Surrogate-model predictions

monoclinic Cu2GeS3 (010) on top of cubic KBr (110) by ML-predicted r2SCAN+rVV10 -> ideal work of separation (W_sep) 0.29 J m-2
orthorhombic LaYO3 (100) on top of cubic BAs (110) by ML-predicted r2SCAN+rVV10 -> ideal work of separation (W_sep) 1.38 J m-2
trigonal Ti6O (0001) on top of hexagonal YCo5 (11-21) by ML-predicted r2SCAN+rVV10 -> ideal work of separation (W_sep) 4.53 J m-2
hexagonal Sc5Ge3 (0001) on top of orthorhombic NiGe (101) by ML-predicted r2SCAN+rVV10 -> ideal work of separation (W_sep) 2.92 J m-2
tetragonal Ba2Nb5O9 (001) on top of hexagonal YGa2 (0001) by ML-predicted r2SCAN+rVV10 -> ideal work of separation (W_sep) 2.23 J m-2
P4/mmm CoPt(100) on R-3c Ni3C(10-14) by ML-predicted r2SCAN+rVV10 -> ideal work of separation (W_sep) 4.6 J m-2
tetragonal ZrSiS (001) on top of cubic Al (100) by ML-predicted r2SCAN+rVV10 -> ideal work of separation (W_sep) 0.69 J m-2
cubic PrCd (100) on top of cubic LaS (100) by ML-predicted r2SCAN+rVV10 -> ideal work of separation (W_sep) 1.11 J m-2
cubic LaB6 (111) on top of hexagonal Cr2AlC (0001) by ML-predicted r2SCAN+rVV10 -> ideal work of separation (W_sep) 4.33 J m-2
rhombohedral ZnSnF6 (01-12) on top of monoclinic GdTaO4 (001) by ML-predicted r2SCAN+rVV10 -> ideal work of separation (W_sep) 1.53 J m-2
monoclinic Ti8Se3 (001) on top of orthorhombic NbB (001) by ML-predicted r2SCAN+rVV10 -> ideal work of separation (W_sep) 4.11 J m-2
monoclinic HfZrO4 (001) [ferroelectric hafnia (100)] on top of orthorhombic InS (100) by ML-predicted r2SCAN+rVV10 -> ideal work of separation (W_sep) 0.67 J m-2
Co(0001) on LaGaO3(100) (orthorhombic perovskite structure) by ML-predicted r2SCAN+rVV10 (remark: this method failed a lab check: a work of adhesion's change between two substrates) -> separation work 1.6 J m-2
cubic VN (100) on top of orthorhombic NaAlF4 (010) by ML-predicted r2SCAN+rVV10 (remark: this method failed a lab check: work of separation) -> ideal work of separation (W_sep) 0.27 J m-2
orthorhombic Ga (111) on top of rhombohedral Bi2Te3 (0001) by ML-predicted r2SCAN+rVV10 (remark: this method failed a lab check: work of separation) -> ideal work of separation (W_sep) 0.55 J m-2
Pm-3m NbIr3(100) on I4/mmm Ba3In2O6(001) by ML-predicted r2SCAN+rVV10 (remark: this method failed a lab check: work of separation) -> ideal work of separation (W_sep) 2.06 J m-2
cubic ThSe (100) on top of tetragonal SnO (001) by ML-predicted r2SCAN+rVV10 (remark: this method failed a lab check: work of separation) -> ideal work of separation (W_sep) 0.57 J m-2
cubic Nb (110) on top of tetragonal TeO2 (101) by ML-predicted r2SCAN+rVV10 (remark: this method failed a lab check: work of separation) -> ideal work of separation (W_sep) 3.68 J m-2
rhombohedral SrCN2 (01-12) on top of cubic Si (110) by ML-predicted r2SCAN+rVV10 -> ideal work of separation (W_sep) 1.34 J m-2
cubic LaPt2 (111) on top of hexagonal MoC (10-10) by ML-predicted r2SCAN+rVV10 -> ideal work of separation (W_sep) 3.49 J m-2
hexagonal YCo5 (10-10) on top of cubic V3Ge (110) by ML-predicted r2SCAN+rVV10 -> ideal work of separation (W_sep) 5.19 J m-2
trigonal SiTe2 (0001) on top of cubic NbIr3 (100) by ML-predicted r2SCAN+rVV10 -> ideal work of separation (W_sep) 2.9 J m-2
hexagonal Tm (0001) on top of orthorhombic CaTi2O4 (001) by ML-predicted r2SCAN+rVV10 -> ideal work of separation (W_sep) 2.58 J m-2
RuAl (110)/Sn-ended Ti2SnC (0001) by ML-predicted r2SCAN+rVV10 (remark: this method has passed no lab check, and failed one on pairs that react) -> separation work 3.05 J m-2